Surrogate-model predictions

| formula | system | method | remark | (+1/+2) double donor level above the valence band [eV] |
|---|---|---|---|---|
| 4H-SiC | complex of Co at an interstitial site and a substitutional S impurity at the C site (Co<sub>i</sub>–S<sub>C</sub>) | estimated HSE06 | shallow levels aren't counted | 1.55 |